tetragonal CoNi9V3 (space group I4/mmm, No. 139) was studied in ML-GGA-PBEsol, where its bulk modulus B equals 248 GPa.